Calculated results with some random noise added

Crystal & Symmetry & Case & Theory & Remark & Result \\
\hline
monoclinic ZrO2 & - & complex of a Mg_Zr substitution and substitutional N on the O sublattice & approximate HSE06 & the host may rearrange around N_O(+3) & binding energy of the +3 complex 2.98 eV \\
monoclinic HfO2 & P21/c & single Ta atom replacing Hf adjacent to interstitial N & approximate HSE06 & Ta_Hf–N_i can rearrange into a lower defect; N_i can rearrange into a lower defect & charge-neutral pair binding energy 2.23 eV \\
HfZrO4 & Pc & Ga_Hf-N_O complex, an ordered alloy & approximate HSE06 & Ga_Hf–N_O(+6) may not be converged; the host may rearrange around Ga_Hf(+1); the host may rearrange around N_O(+5); N_O(+5) may not be converged & complex binding energy, Ga_Hf(+1) + N_O(+5) → Ga_Hf–N_O(+6) 2.36 eV \\
rutile SnO2 & - & interstitial Na atoms with charge +1 & approximate r2SCAN & - & rate-limiting migration barrier (along [0 0 1]) 0.16 eV \\
α-Al2O3 & - & C replacing an O atom next to Hf at an Al site & approximate HSE06 & - & fixed-charge binding energy (q = 0) 0.83 eV \\
quartz (SiO2) & P3221 & nearest-neighbor pair of interstitial H and F replacing an O atom & approximate HSE06 & - & energy lowering upon pairing, F_O(-1) + H_i(-1) → F_O–H_i(-2) -0.29 eV \\
zinc-blende GaAs & - & Zn occupying one Ga site immediately neighbouring an empty Ga lattice site & approximate HSE06 & Zn_Ga–v_Ga(0) can rearrange into a lower defect; the host may rearrange around Zn_Ga–v_Ga(0); Zn_Ga–v_Ga can rearrange into a lower defect; v_Ga can rearrange into a lower defect & complex binding energy with E_F at the valence band's top 0.46 eV \\
bulk 2H-WS2 & - & O on S's site next to a vacancy of W & approximate HSE06 & - & pair binding energy (O_S(0) + v_W(-2) → O_S–v_W(-2)) 0.37 eV \\
C & Fd-3m & Zn migration by the interstitial mechanism, diamond-cubic, charge 0 & approximate HSE06 & At the lowest form the closed shell isn't the lowest electronic state; In r2SCAN, at the lowest form, the triplet lies only -0.04 eV from the closed shell before it relaxes, and no path was calculated in it & migration barrier (along [1 0 -1]) 1.68 eV \\
hexagonal GaN & - & complex of substitutional Fe on the Ga sublattice and the N vacancy & approximate HSE06 & - & binding energy associated with Fe_Ga(0) + v_N(+1) → Fe_Ga–v_N(+1) 0.26 eV \\
InGaZnO4 & P2/m & zinc replacing a gallium atom paired with a gallium vacancy, an ordered alloy & approximate HSE06 & the host may rearrange around Zn_Ga–v_Ga(+2); Zn_Ga–v_Ga(+2) has rearranged away from the named sites; the host may rearrange around v_Ga(0); v_Ga can rearrange into a lower defect & binding energy (positive if they attract) (Zn_Ga(+1) + v_Ga(0) + h⁺ → Zn_Ga–v_Ga(+2)) 1.83 eV \\
β-Ga2O3 & C2/m & N at a site normally held by O and a single Al atom replacing Ga side by side & approximate HSE06 & - & energy gain upon Al_Ga(0) + N_O(-1) → Al_Ga–N_O(-1) -0.26 eV \\
c-Si & - & Ge on Si's site next to interstitial N & approximate HSE06 & - & transition level above valence band (0/-1) 1.31 eV \\
Ge & - & interstitially diffusing In, q = +1, diamond-cubic & approximate HSE06 & - & migration enthalpy (in all three dimensions) 1.51 eV \\
wurtzite ZnO & - & nearest-neighbour pair of substitutional Mg on the Zn site and a single Ag atom replacing Zn & approximate HSE06 & - & E(+1/0) − E_VBM -0.56 eV \\
wurtzite AlN & - & substitutional Be on the Al sublattice next to Ca substituting for Al & approximate HSE06 & the host may rearrange around Be_Al–Ca_Al(+2) & stabilization energy of the pair in Be_Al(0) + Ca_Al(+1) + h⁺ → Be_Al–Ca_Al(+2) 0.97 eV \\
hafnon (HfSiO4) & - & P_Si-Si_Hf complex & approximate HSE06 & - & binding energy (positive if they attract) (P_Si(+1) + Si_Hf(-1) → P_Si–Si_Hf(0)) 0.39 eV \\